README: all listed values are machine-learned estimates of what the stated method would give and should not be cited as calculations or measurements. Some random noise has been added.

For the capture energy (drop in energy on adding one neutral interstitial to the neutral cluster) of Ge containing interstitial vanadium attached to a vacancy with two Al on neighbouring lattice sites, ML-estimated HSE06 yields 2.56 eV.
For Y occupying one Si site and Cd on a host lattice site side by side in silicon, we find the ML-estimated HSE06 neutral-state binding energy to be about 1.82 eV.
With exchange and correlation described by ML-estimated HSE06, the pair binding energy (neutral charge states, negative if unbound) for the Cu-on-Si substitution and one Ni atom in an interstitial position on neighbouring sites in Si (Fd-3m) is about 1.97 eV.
When a single InTe3V defect in Si (Fd-3m) is treated with ML-estimated HSE06, the full dissociation energy (cost of separating the cluster into a vacancy and individual dopants, all neutral) is 9.5 eV.
The ML-estimated HSE06 pair binding energy (neutral charge states, negative if unbound) for the In_Ge substitutional defect in the first coordination shell of substitutional Cr on the Si site in SiGe, ordered as zinc blende (the real alloy is random) is about 0.28 eV.
Based on ML-estimated HSE06, the interstitial trapping energy for the Na interstitial attached to a dopant-vacancy complex of composition As2V in Si (remark: all defects neutral) is estimated at 2.5 eV.
Result for the nearest-neighbour configuration of substitutional Au on the Si site and substitutional Ca in silicon (remark: all defects neutral), ML-estimated HSE06 level, pair binding energy: about 1.62 eV.
The neutral-state binding energy obtained with ML-estimated HSE06 for germanium with substitutional Si sitting right next to Se at a site normally held by Ge is 0.1 eV.
Next is a single W interstitial and one Nb atom in an interstitial position on neighbouring sites in germanium, where ML-estimated HSE06 puts the defect-pair binding energy (all species neutral, positive for attraction) at 1.6 eV.
ML-estimated HSE06 puts the total complex binding energy (summed formation energies of the neutral constituents minus that of the neutral cluster) for a cluster of one Sn and two Mg substituted next to a vacancy in Ge at about 3.2 eV.
Method: ML-estimated HSE06; property: complex binding energy (sum of the two neutral formation energies minus that of the neutral pair); structure: substitutional Li on the Ge site directly beside the W-on-Ge substitution in Ge; value: 1.7 eV.
For the stepwise interstitial binding energy for an interstitial Zn atom added to the vacancy-dopant cluster MgV in Ge (Fd-3m) (remark: all defects neutral), the ML-estimated HSE06 value is 3.3 eV.
In the ML-estimated HSE06 description of an interstitial Ag atom added to a vacancy with three Si on neighbouring lattice sites in Ge, the neutral-interstitial binding energy is 3.7 eV.
We consider the Ti interstitial added to a single BeV defect in germanium, for which the ML-estimated HSE06 capture energy (drop in energy on adding one neutral interstitial to the neutral cluster) is about 2.78 eV.
For reference, the ML-estimated HSE06 neutral-state binding energy for Si (Fd-3m) containing Se on the Si sublattice and one Ni atom in place of a host Si atom as nearest neighbours is 2.2 eV.
Modelling the nearest-neighbour pair of Nb occupying one Ge site and Co at an interstitial site in germanium with ML-estimated HSE06, one finds that the defect binding energy (pair and separate parts all uncharged, positive means bound) is about 1.2 eV.
In the case of a complex of a single In atom replacing Ge and an interstitial N atom at nearest-neighbour separation in germanium (remark: all defects neutral), the pairwise binding energy from ML-estimated HSE06 is 0.6 eV.
The ML-estimated HSE06 pair binding energy (energy of the isolated neutral defects minus that of the neutral pair) for the first-neighbour pair formed by the Cl_i defect and a single S atom replacing Si in silicon is 1.90 eV.
